According to ML-HSE06, amorphous Al₂₉.₅Si₁₂.₁O₃₈.₆N₁₉.₉ (remark: a learned potential made the glass) has a predicted bandgap energy with band tails included of 4.18 eV.

According to ML-HSE06, amorphous Te-Sb-S (34 at.% Sb and 9 at.% S, balance Te) (remark: a learned potential made the glass) has a predicted band gap E_g excluding band-tail states of 1.29 eV.

According to ML-HSE06, amorphous tantalum aluminum silicon oxide (Ta₀.₄₅Al₀.₄₂Si₀.₁₃O₂.₀₁₅) (remark: a learned potential made the glass) has a predicted bandgap energy with band tails included of 4.88 eV.

At the ML-HSE06 level, amorphous Si72Al28 oxynitride with 22% N (remark: a learned potential made the glass) shows a predicted bandgap energy with band tails included of 4.89 eV.

At the ML-r²SCAN+D3 level, amorphous Se-Ga-Ge (16 at.% Ga and 4 at.% Ge, balance Se) (remark: a learned potential made the glass) shows a predicted band gap E_g excluding band-tail states of 1.36 eV.

According to ML-HSE06, amorphous Al57As43 oxynitride with 28% N (remark: a learned potential made the glass) has a predicted bandgap energy with band tails included of 3.73 eV.

At the ML-r²SCAN+D3 level, amorphous Se-Sb-Te-As-Ge (24 at.% Sb, 21 at.% Te, 20 at.% As and 9 at.% Ge, balance Se) (remark: a learned potential made the glass) shows a predicted band gap E_g excluding band-tail states of 1.20 eV.

At the ML-HSE06 level, amorphous Sb18Si7Se58S17 (remark: a learned potential made the glass) shows a predicted band gap E_g excluding band-tail states of 1.87 eV.

According to ML-r²SCAN+D3, amorphous Ge29Sb10Ga9Te52 (remark: a learned potential made the glass) has a predicted band gap E_g excluding band-tail states of 1.01 eV.

At the ML-HSE06 level, amorphous Si64Mg16La13Fe7 oxynitride with 31% N (remark: a learned potential made the glass) shows a predicted bandgap energy with band tails included of 4.07 eV.

At the ML-r²SCAN level, amorphous Si-La-Ti-O (cation ratio Si:La:Ti = 78:18:4) (remark: a learned potential made the glass) shows a predicted bandgap energy with band tails included of 3.93 eV.

According to ML-HSE06, amorphous silicon yttrium lanthanum oxide (Si₀.₄₆Y₀.₃₂La₀.₂₂O₁.₇₃) (remark: a learned potential made the glass) has a predicted bandgap energy with band tails included of 5.69 eV.

At the ML-HSE06 level, amorphous Si87Y13 oxynitride with 12% N (remark: a learned potential made the glass) shows a predicted bandgap energy with band tails included of 5.01 eV.

According to ML-HSE06, amorphous Si61Cr39 oxynitride with 34% N (remark: a learned potential made the glass) has a predicted bandgap energy with band tails included of 3.21 eV.

At the ML-r²SCAN level, amorphous lanthanum silicon aluminum oxide (La₀.₄₄Si₀.₄₂Al₀.₁₄O₁.₇₁) (remark: a learned potential made the glass) shows a predicted bandgap energy with band tails included of 4.51 eV.

At the ML-r²SCAN level, amorphous Sb64Sc36 oxide (remark: a learned potential made the glass) shows a predicted bandgap energy with band tails included of 2.90 eV.

According to ML-r²SCAN, amorphous As70Mg17Sc13 oxide (remark: a learned potential made the glass) has a predicted bandgap energy with band tails included of 3.43 eV.

At the ML-r²SCAN level, amorphous Ti₁₈.₄Si₁₅.₄Sr₂.₉O₄₈.₇N₁₄.₆ (remark: a learned potential made the glass) shows a predicted bandgap energy with band tails included of 2.20 eV.

At the ML-r²SCAN level, amorphous Si₂₃.₅Ta₁₀.₆O₅₀.₇N₁₅.₂ (remark: a learned potential made the glass) shows a predicted bandgap energy with band tails included of 2.57 eV.

According to ML-HSE06, amorphous Ge₂₄Sc₉.₉Mg₇.₄O₃₅.₂N₂₃.₄ (remark: a learned potential made the glass) has a predicted bandgap energy with band tails included of 3.70 eV.

At the ML-r²SCAN+D3 level, amorphous Te-As-Se-Si (17 at.% As, 13 at.% Se and 10 at.% Si, balance Te) (remark: a learned potential made the glass) shows a predicted band gap E_g excluding band-tail states of 1.13 eV.

According to ML-r²SCAN+D3, amorphous Te-Se-As-Al (15 at.% Se, 12 at.% As and 9 at.% Al, balance Te) (remark: a learned potential made the glass) has a predicted band gap E_g excluding band-tail states of 1.03 eV.

According to ML-HSE06, amorphous Si₂₁.₃Sr₁₄.₃La₅.₃O₄₇.₂N₁₁.₈ (remark: a learned potential made the glass) has a predicted bandgap energy with band tails included of 4.29 eV.

According to ML-HSE06, amorphous magnesium silicon titanium aluminum oxide (Mg₀.₇₅Si₀.₁₈Ti₀.₀₅Al₀.₀₂O₁.₂₄) (remark: a learned potential made the glass) has a predicted bandgap energy with band tails included of 4.74 eV.